Al3Ge2As3 [R3m]
functional: ML-DFT (r2SCAN)
G-modulus: 46 GPa

ZnAg2SiSe4(010) surface [Pc]
functional: ML-r2SCAN+rVV10
E_vac − E_VBM: 5.9 eV

PtNa2O3 [Fddd]
functional: ML-r2SCAN and HSE06
ε_inf: 4.4

glassy Si25C47N28 (at.%, mass density 3.053 g cm⁻³)
functional: ML-r2SCAN+rVV10
remark: a learned potential made the glass
formation energy per atom: -0.1 eV per atom

Pnnm In4Te3(100)/Pm-3m SrTiO3(100) junction, lattice match 2
functional: ML-r2SCAN+rVV10 with HSE06 band edges
valence-band edge of the film above that of the substrate: 2.9 eV

PdSi on AlAs(110)
functional: ML-DFT (r2SCAN)
interfacial energy γ: 0.9 J/m2

La3Cr/amorphous Al2O3 interface, with 2 interfacial O atoms per nm²
functional: ML-DFT (r2SCAN)
remark: a learned potential made the glass; this method failed a lab check
gate electrode EWF: 3.3 eV

Ga3CdAc [I-4m2]
functional: ML-DFT (r2SCAN)
electrical resistivity at 300 K: 25 μΩ-cm